compound; method; remark; result
a-Ta2O5-B2O3-BaO (23.6 mol% B2O3 and 11.3 mol% BaO, balance Ta2O5); ML-r2SCAN+rVV10; a learned potential made the glass; Young's modulus E 77 GPa
RhSi/F-terminated diamond(111); ML-r2SCAN with HSE06 band edges; this method failed a lab check; electron barrier height 1.0 eV